Estimated by a model fitted to DFT

At the ML-predicted r2SCAN+rVV10 level, P42/mnm Bi2MgO6(100) on I23 Bi12GeO20(100) shows a work of interfacial separation of 1.2 J m⁻².
According to ML-predicted r2SCAN+rVV10, Ta2GaC (0001) (P63/mmc)/Sr2Ge (100) (Pnma) (remark: this method failed a lab check: work of separation) has a work of interfacial separation of 1.4 J m⁻².
At the ML-predicted r2SCAN+rVV10 level, FeNi3 (110) (Pm-3m)/Cr3Si (110) (Pm-3n) shows a work of interfacial separation of 6.1 J m⁻².
At the ML-predicted r2SCAN+rVV10 level, BaAgSb (0001) (P63/mmc)/IrF3 (0001) (R-3c) shows a work of interfacial separation of 2.3 J m⁻².